Estimates for ideal, clean interfaces

[surrogate r2SCAN+rVV10] I4/m Nb4N5(001) deposited on Fm-3m ThGe(100): work of separation (WoS) = 1.55 J m⁻²
[surrogate r2SCAN+rVV10] P6422 TaSi2(10-11) on Fm-3m Ir(100): work of separation (WoS) = 5.22 J m⁻²
[surrogate r2SCAN+rVV10] F-43m CdS(100) deposited on Cmme Pb2OClF(010): work of separation (WoS) = 1.17 J m⁻²
[surrogate r2SCAN+rVV10] Pm-3m ScPt3(110) deposited on I4/mmm WSi2(110): work of separation (WoS) = 4.63 J m⁻²
[surrogate r2SCAN+rVV10] Pnma FeB(001) deposited on Pnma SrNbO3(010): work of separation (WoS) = 2.87 J m⁻²
[surrogate r2SCAN+rVV10] Fd-3m ZrW2(111) deposited on Pm-3m TiIr3(110): work of separation (WoS) = 5.96 J m⁻²
[surrogate r2SCAN+rVV10] I4/mmm Pa(110) deposited on Pnma SrHfO3(001) (remark: this method failed a lab check: work of separation): work of separation (WoS) = 2.19 J m⁻²
[surrogate r2SCAN+rVV10] Fm-3m HoS(100) deposited on R3m NiS(11-20): work of separation (WoS) = 1.79 J m⁻²
[surrogate r2SCAN+rVV10] I41/amd YSi2(001) deposited on Fddd TiSi2(001): work of separation (WoS) = 2.37 J m⁻²
[surrogate r2SCAN+rVV10] P4/mbm Nb3B2(111) on P6/mmm AlB2(10-11): work of separation (WoS) = 4.1 J m⁻²
[surrogate r2SCAN+rVV10] Pm-3m ScPt3(100) deposited on P4/nmm LaCuOS(102) (remark: this method failed a lab check: work of separation): work of separation (WoS) = 1.81 J m⁻²
[surrogate r2SCAN+rVV10] P63/mmc SrIn2P2(10-10) deposited on I-42d CuInSe2(110): work of separation (WoS) = 0.53 J m⁻²
[surrogate r2SCAN+rVV10] Pnma NiSi(111) deposited on Fd-3m LaNi2(110): work of separation (WoS) = 3.64 J m⁻²
[surrogate r2SCAN+rVV10] P4/nmm CuMnAs(100) on P63/mmc Be(0001): work of separation (WoS) = 2.34 J m⁻²
[surrogate r2SCAN+rVV10] C2/m CuAl(10-1) deposited on Fm-3m YSe(100): work of separation (WoS) = 1.62 J m⁻²
[surrogate r2SCAN+rVV10] P63/mmc Nb2AlC(0001) deposited on P6/mmm YGa2(11-20): work of separation (WoS) = 3.64 J m⁻²
[surrogate r2SCAN+rVV10] Pm-3n Nb3Sn(110) on P21/c SrNb2O6(010) (remark: this method failed a lab check: work of separation): work of separation (WoS) = 2.16 J m⁻²
[surrogate r2SCAN+rVV10] Pnma Cr3C2(001) on R-3 Pd20Te7(11-20): work of separation (WoS) = 3.25 J m⁻²
[surrogate r2SCAN+rVV10] C2/m BiSe2(10-1) deposited on F-43m GaAs(111)A: work of separation (WoS) = 1.11 J m⁻²
[surrogate r2SCAN+rVV10] I4/mcm Zr2Ni(211) deposited on R-3m Ba2NF(01-12) (remark: this method failed a lab check: work of separation): work of separation (WoS) = 0.98 J m⁻²
[surrogate r2SCAN+rVV10] Fm-3m La(111) deposited on P63/mmc Tc(10-11): work of separation (WoS) = 3.54 J m⁻²
[surrogate r2SCAN+rVV10] P63/mmc Mg(0001) deposited on F-43m CdS(110) (remark: this method failed a lab check: work of separation): work of separation (WoS) = 0.97 J m⁻²
[surrogate r2SCAN+rVV10] Imma BaPbO3(121) deposited on Fd-3m C(110): work of separation (WoS) = 2.3 J m⁻²
[surrogate r2SCAN+rVV10] P21/m Nb2Se3(10-1) deposited on Fm-3m Cs2PbCl6(100) (remark: this method failed a lab check: work of separation): work of separation (WoS) = 0.21 J m⁻²
[surrogate r2SCAN+rVV10] F-43m AlSb(110) deposited on Fddd InOF(101): work of separation (WoS) = 1.33 J m⁻²
[surrogate r2SCAN+rVV10] Fm-3m CoSi2(110) deposited on P63/mmc Ti2GaC(10-10): work of separation (WoS) = 2.15 J m⁻²
[surrogate r2SCAN+rVV10] Fm-3m PtSn2(111) on Fd-3m C(111) (remark: this method failed a lab check: work of separation): work of separation (WoS) = 2.6 J m⁻²
[surrogate r2SCAN+rVV10] P-4m2 AlInAs2(100) [zincblende (110)] deposited on Pm-3m BaZrO3(110): work of separation (WoS) = 1.71 J m⁻²
[surrogate r2SCAN+rVV10] Fm-3m Au(111) deposited on R-3c Ti2O3(11-20): work of separation (WoS) = 1.33 J m⁻²
[surrogate r2SCAN+rVV10] P-31m Ta2N(11-2-1) on I4/mcm Hf2Ge(112): work of separation (WoS) = 3.58 J m⁻²
[surrogate r2SCAN+rVV10] P6/mmm ZrB2(11-20) on R-3m NaTmS2(10-14) (remark: this method failed a lab check: work of separation): work of separation (WoS) = 1.45 J m⁻²
[surrogate r2SCAN+rVV10] P63/mmc Os(10-11) deposited on Fm-3m KI(100) (remark: this method failed a lab check: work of separation): work of separation (WoS) = 0.79 J m⁻²